Values estimated by a neural network for possibly hypothetical materials (not calculations).

[ML-r2SCAN+rVV10] glassy H-C-B-N (36 at.% C, 12 at.% B and 9 at.% N, balance H, density 2.600 g/cm³) (remark: a learned potential made the glass): E_form = 0.12 eV/atom
[ML-r2SCAN+rVV10] glassy La0.69Hf0.24Ta0.07O1.69 (remark: a learned potential made the glass): E_form = -3.71 eV/atom
[ML-r2SCAN] melt-quenched amorphous Fe0.51W0.3Co0.1Pt0.09 (remark: a learned potential made the glass): E_form = 0.23 eV/atom
[ML-r2SCAN] melt-quenched amorphous Fe0.72Y0.05B0.23 (remark: a learned potential made the glass): E_form = 0.01 eV/atom
[ML-r2SCAN+rVV10] glassy potassium hafnium zirconium oxynitride (Hf/(K+Hf+Zr) = 0.21, Zr/(K+Hf+Zr) = 0.14, N/(N+O) = 0.11) (remark: a learned potential made the glass): E_form = -2.55 eV/atom
[ML-r2SCAN] melt-quenched amorphous Co0.51Fe0.33B0.16 (remark: a learned potential made the glass): E_form = 0.02 eV/atom
[ML-r2SCAN+rVV10] amorphous Ga18Ge5Te67Se10 (remark: a learned potential made the glass): E_form = -0.12 eV/atom
[ML-r2SCAN] melt-quenched amorphous Hf0.7Zr0.14B0.16 (remark: a learned potential made the glass): E_form = -0.05 eV/atom
[ML-r2SCAN+rVV10] amorphous Si35Ni32Lu26Ta7 oxide (remark: a learned potential made the glass): E_form = -2.93 eV/atom
[ML-r2SCAN+rVV10] glassy Nb0.63La0.37O2.13 (remark: a learned potential made the glass): E_form = -3.23 eV/atom
[ML-r2SCAN+rVV10] glassy Si0.62P0.29H0.09 (density 2.383 g/cm³) (remark: a learned potential made the glass): E_form = 0.15 eV/atom
[ML-r2SCAN+rVV10] amorphous Si87H5O8 at 2.188 g/cm³ (remark: a learned potential made the glass): E_form = -0.08 eV/atom
[ML-r2SCAN+rVV10] glassy Ta0.31Si0.26Se0.43 (remark: a learned potential made the glass): E_form = -0.49 eV/atom
[ML-r2SCAN+rVV10] amorphous Lu55Hf45 oxide (remark: a learned potential made the glass): E_form = -3.75 eV/atom
[ML-r2SCAN+rVV10] amorphous Si61B35Na4 oxide (remark: a learned potential made the glass): E_form = -2.82 eV/atom
[ML-r2SCAN+rVV10] glassy Nb0.78Ti0.22O2.39 (remark: a learned potential made the glass): E_form = -2.93 eV/atom